Predictions of a model fitted to DFT for real and hypothetical materials.

At the ML-r²SCAN level, TaTiZnFe₆PtRh₆ in P6̄, No. 174 shows a reflectivity (550 nm) of 57.8 %.